Output of a DFT surrogate for real and hypothetical materials

an ML model of a learned potential run on a-Si₄As₁₆Se₅₂S₂₈ (at.%) finished: density = 3.45 g/cm^3
ML-r²SCAN with hybrid band edges run on amorphous Ga0.8La0.2O1.5 on GaAs (remark: a learned potential made the glass; this method failed a lab check) finished: conduction band offset ΔEc (positive if lower in GaAs) = 0.50 eV
ML-r²SCAN, quasi-harmonic to first order run on CaAl₆Ni₃Ge₂C₁₆ (R3m, No. 160) finished: mean linear thermal expansion coefficient at 300 K from r2SCAN = 4.9 ppm/K
an ML model of a dielectric-dependent hybrid + SOC run on Na₀.₅K₀.₅NbO₃/La₀.₅Bi₀.₅Sc₀.₅In₀.₅O₃, pseudomorphic on SrTiO₃(001) (remark: this method failed a lab check) finished: valence band offset ΔEv (positive if lower in La₀.₅Bi₀.₅Sc₀.₅In₀.₅O₃) = -0.94 eV
ML-r2SCAN meta-GGA run on Cr4NbW2O14 (P42nm) finished: r2SCAN high-frequency relative permittivity = 6.81
ML-r2SCAN meta-GGA run on SrLa₈Zr₇N₁₆(03-1) surface (P1, No. 1) finished: surface energy per unit area = 0.95 J/m2
ML-r²SCAN+U run on U₃F₁₂·H₂O (Cm, No. 8), at 300 K finished: kL (no isotope scattering) = 1.71 W/(m K)
ML-r²SCAN with hybrid band edges run on GaN/a-La₀.₆Zr₀.₄O₁.₇ interface (remark: a learned potential made the glass; this method failed a lab check) finished: conduction band offset ΔEc (positive if lower in GaN) = 1.72 eV
ML-r²SCAN+rVV10 run on KAg₃TiSe₄ (P-43m, No. 215) finished: static dielectric constant ε0 = 7.2
ML-DD-RSH-CAM run on CaS (P3₂21, No. 154), substitutional Li on the Ca site (remark: further charges may be stable) finished: acceptor ionization energy (−1/0) = 0.82 eV
ML-r2SCAN meta-GGA run on AlFe2Pd8Pt2 (P-6) finished: ΔHf = -0.31 eV/atom
ML-r²SCAN+U+rVV10 run on RbBaUBr6 (P-31c) finished: predicted energy gap = 2.58 eV
ML-r²SCAN+rVV10 with HSE06 band edges run on TbSb₅O₁₂(10-14) (R-3m) contacted by hexagonal YSi₂(10-10) (remark: this method failed a lab check; 4f levels left out) finished: n-type barrier height = 1.15 eV
ML-HSE06 + SOC run on AlAs₀.₇₅P₀.₁₂₅Sb₀.₁₂₅/Al₀.₈₁₂₅In₀.₁₈₇₅As, pseudomorphic on InP(001) (remark: this method failed a lab check) finished: valence band offset ΔEv (positive if lower in In₀.₁₈₇₅Al₀.₈₁₂₅As) = 0.09 eV
ML-HSE06 with spin-orbit coupling where it matters, averaged at 300 K run on CaBe₃O₄ (P-62c, No. 190) finished: average hole effective mass (HSE06) = 1.71 m_0
ML-r²SCAN+rVV10 run on amorphous Si57N26H17 at 2.331 g/cm³ (remark: a learned potential made the glass) finished: Young's modulus of elasticity = 120 GPa